NbTiB₂ (niobium titanium boride) [Amm2] / ML-r2SCAN meta-GGA / bulk resistivity at room temperature: 13.0 μΩ-cm